| Formula | Symmetry | Case | Functional | Result |
|---|---|---|---|---|
| trigonal La₃MgP₂N₆ | #164 | - | ML-r2SCAN | position of the lowest plasmon resonance 1.2 eV |
| monoclinic MgAl₄O₇ | #15 | (001) slab, from the bulk band edges | ML-r2SCAN | EA 3.18 eV |